Calculated results with some random noise added

Calculations on a nearest-neighbor N_O–Hf_Al pair in alpha-aluminium oxide (R-3c) with approximate DFT-HSE06 yield a binding energy E_b (positive if bound) for Hf_Al′ + N_O′ → (Hf_Al–N_O)′′ of -0.22 eV.
Calculations on a nearest-neighbor V_Si–V_Si pair in 4H-silicon carbide with approximate DFT-HSE06 (remark: v_Si–v_Si(0) can rearrange into a lower defect; v_Si–v_Si(-1) can rearrange into a lower defect; the host may rearrange around v_Si–v_Si(-1)) yield a charge-state transition level (0/-1) referenced to the VBM of 1.84 eV.
With approximate DFT-HSE06, we obtain for a nearest-neighbor La_Hf–C_O pair in ferroelectric orthorhombic hafnium dioxide a charge-state transition level (+1/0) referenced to the VBM of 2.97 eV.
Calculations on a nearest-neighbor Li_i–Au_Si pair in diamond cubic silicon (Fd-3m) with approximate DFT-HSE06 yield a binding energy E_b (positive if bound) for Au_Si′ + Li_i• + e⁻ → (Au_Si–Li_i)′ of 1.4 eV.